Machine-learning estimates, not calculations

{"formula": "ZB InP", "case": "Ga occupying one P site immediately neighbouring one S atom in place of a host P atom", "xc": "ML-HSE06", "binding energy for Ga_P(0) + S_P(+1) → Ga_P–S_P(+1) [eV]": 0.18}